Surrogate-model predictions

According to ML-r2SCAN, diffusion of the S(Si)-Va(Si) complex in hexagonal CSi (P6_3mc, hexagonal) (4H, net charge 0) has a migration barrier of 5.2 eV.

At the estimated HSE06 level, a defect pair of calcium substituting for gallium and vanadium in an interstitial position in monoclinic Ga2O3 (remark: shallow levels aren't counted) shows an E(+1/0) - E_VBM of 3.54 eV.

At the ML-estimated HSE06 level, N(O)-K(i) in polar orthorhombic HfO2 (Pca2_1, orthorhombic) shows an association energy (positive means attraction) for EF = Ev + Eg/2 of 0.32 eV.

At the surrogate HSE06 level, Cd on Y's site next to W on Y's site in cubic Y2O3 (Ia-3) shows an association energy (positive means attraction) for (Cd(Y)–W(Y))× from Cd(Y)′ + W(Y)• of 0.57 eV.

At the surrogate HSE06 level, Sn on Si's site next to Zn on Si's site in zinc-blende SiGe (F-43m) (an ordered alloy) shows an association energy (positive means attraction) for neutral defects of 0.1 eV.

According to ML-HSE06, Ca(In)-Mo(In) in bixbyite In2O3 (Ia-3, cubic) has an association energy (positive means attraction) for neutral defects of 2.67 eV.

At the estimated HSE06 level, interstitial iron diffusion in hexagonal N4Si3 (P6_3/m, hexagonal) (β-phase, doubly positive) shows a migration barrier of 0.39 eV.

According to surrogate HSE06, As(Si)-Se(O) in α-quartz O2Si (P3_221, trigonal) (remark: shallow levels aren't counted) has an E(+1/-1) - E_VBM of 4.32 eV.

According to ML-estimated HSE06, La(Al)-Sb(Al) in α-Al2O3 has an association energy (positive means attraction) for (La(Al)–Sb(Al))•• from La(Al)× + Sb(Al)•• of 0.35 eV.

According to ML-predicted HSE06, S on N's site next to interstitial Cl in wurtzite AlN (P63mc) has an association energy (positive means attraction) for (S(N)–Cl(i))•• from S(N)• + Cl(i)• of -0.51 eV.

According to surrogate r2SCAN, W migration by the interstitial mechanism in Sc2O3 (Ia-3) (bixbyite, charge +2) has a migration barrier of 2.34 eV.

According to ML-predicted HSE06, Al(Hf)-Li(i) in monoclinic HfO4Zr (Pc, monoclinic) (ordered alloy) has an association energy (positive means attraction) for (Al(Hf)–Li(i))× from Al(Hf)′ + Li(i)• of 0.9 eV.

At the surrogate HSE06 level, Cl(i)-Zn(i) in zincite (OZn) shows an association energy (positive means attraction) for (Cl(i)–Zn(i))• from Cl(i)• + Zn(i)•• + 2 e⁻ of -0.12 eV.

At the surrogate HSE06 level, C(O)-Cr(i) in alpha-quartz GeO2 shows an association energy (positive means attraction) for (C(O)–Cr(i))•••• from C(O)•• + Cr(i)•• of -1.25 eV.

At the ML-predicted r2SCAN level, interstitial rhenium diffusion in tetragonal HfO4Si (I4_1/amd, tetragonal) (zircon-type, singly positive) shows a migration barrier of 1.1 eV.

According to ML-estimated r2SCAN, diffusion of the Te(F)-Va(F) complex in orthorhombic F3Y (Pnma, orthorhombic) (orthorhombic, doubly negative) has a migration barrier of 2.6 eV.

At the estimated HSE06 level, N(F)-C(i) in cubic CaF2 (Fm-3m, cubic) shows an association energy (positive means attraction) for (N(F)–C(i))′′ from N(F)′′ + C(i)× of 1.23 eV.

At the estimated HSE06 level, Sn(Ga)-Zr(Ga) in wurtzite GaN shows an association energy (positive means attraction) for (Sn(Ga)–Zr(Ga))× from Sn(Ga)• + Zr(Ga)• + 2 e⁻ of -0.28 eV.

According to surrogate HSE06, Sb(Si)-Co(i) in diamond cubic Si (Fd-3m, cubic) has an association energy (positive means attraction) for (Sb(Si)–Co(i))•• from Sb(Si)• + Co(i)• of -0.46 eV.

At the estimated r2SCAN level, diffusion of the F(As)-Va(As) complex in tetragonal As2GaIn (P-4m2, tetragonal) (ordered zinc-blende, singly negative) shows a migration barrier of 2.34 eV.

According to ML-predicted HSE06, Li(B)-O(N) in h-BN has an association energy (positive means attraction) for (Li(B)–O(N))× from Li(B)′ + O(N)• of 3.56 eV.

According to surrogate HSE06, a Si dopant on a Ga site paired with a Br dopant on an As site in GaAs (remark: shallow levels aren't counted) has an E(+3/+1) - E_VBM of 0.52 eV.

At the surrogate r2SCAN level, Ta migration by the vacancy mechanism in ZrO2 (P42/nmc) (tetragonal, on Zr's site, paired with a vacancy of Zr, charge -3) shows a migration barrier of 3.48 eV.

According to ML-estimated HSE06, N(C)-Ni(i) in diamond (C) (remark: shallow levels aren't counted) has an E_CBM - E(+1/0) of 3.06 eV.

According to surrogate HSE06, Te on Ge's site next to Zn on Ge's site in diamond-cubic Ge (Fd-3m) has an association energy (positive means attraction) for neutral defects of 2.95 eV.

According to ML-predicted r2SCAN, interstitial nickel diffusion in tetragonal O3SrTi (I4/mcm, tetragonal) (tetragonal, doubly positive) has a migration barrier of 1.81 eV.

At the surrogate HSE06 level, Cd(In)-Te(P) in ZB InP shows an association energy (positive means attraction) for n-type limit, EF = Ec of 0.48 eV.

According to ML-predicted HSE06, N on As's site next to a vacancy of As in zinc-blende AlAs (F-43m) has an association energy (positive means attraction) for (N(As)–Va(As))••• from N(As)× + Va(As)••• of 0.18 eV.

According to ML-HSE06, Si(N)-K(i) in sinoite (N2OSi2) (remark: shallow levels aren't counted) has an E(+1/0) - E_VBM of 1.94 eV.